crystal, space group, case, method, defect formation energy E_form of a closely spaced antisite pair [eV]
Bi₃Sc₅Se, "P6₃/mcm, #193", "(Bi_Sc + Sc_Bi) defect complex, charge: 0", ML-DFT (r2SCAN), 4.05
Mg₂HgSe₃, "Fdd2, #43", "(Hg_Mg + Mg_Hg) defect complex, charge: 0", ML-DFT (r2SCAN), 0.04
GeN₂S₂O₈F₆, "P2₁/c, #14", "(Ge_O + O_Ge) defect complex, charge: 0", ML-DFT (r2SCAN), 6.29
NiGeO4, C2/m, "Ni and Ge on each other's sites, charge: 0", ML-r2SCAN+U, 0.17
Nb3Ni, Fm-3m, "Nb and Ni on each other's sites, charge: 0", ML-DFT (r2SCAN), 0.72
LaC9, P-62m, "C and La on each other's sites, charge: 0", ML-DFT (r2SCAN), 9.86
CrGeAu, "C2/c, #15", "(Ge_Au + Au_Ge) defect complex, charge: 0", ML-DFT (r2SCAN), 0.61
Ga₅RhRu₄, "P4/mmm, #123", "(Ru_Rh + Rh_Ru) defect complex, charge: 0", ML-DFT (r2SCAN), 0.02
Cu₇S₄, "P4̄3m, #215", "(Cu_S + S_Cu) defect complex, charge: 0", ML-r2SCAN+rVV10, 2.04
Ti₂ScAg₂S₆, "P3̄1m, #162", "(Ti_Sc + Sc_Ti) defect complex, charge: 0", ML-DFT (r2SCAN), 0.03
ZrUC₂, "I4₁/amd, #141", "(Zr_C + C_Zr) defect complex, charge: 0", ML-DFT (r2SCAN), 8.92
TaMn4Co2Rh15, I212121, "Co and Mn on each other's sites, charge: 0", ML-DFT (r2SCAN), -0.13